A single Cr ↔ Sc site swap in Sc2Cr3O12 in #60 (charge: 0) was studied in ML-r²SCAN, where its total energy change on exchanging the positions of two nearby atoms equals 3.42 eV. Within ML-r²SCAN+rVV10, Ti3SiC2(0001) deposited on KCuO2(010) (remark: this method failed a lab check) is found to have an ideal work of separation of 3.82 J/m2. the interface of AlAs with Al0.5Ga0.5As0.5Sb0.5 on GaSb(110) was studied in ML-HSE06 + spin-orbit coupling (remark: this method failed a lab check), where its conduction band offset (Al0.5Ga0.5As0.5Sb0.5 relative to AlAs) equals 0.12 eV. Within ML-r²SCAN, Mg2PdAu5 in #55 is found to have an unscreened plasma frequency of 6.05 eV.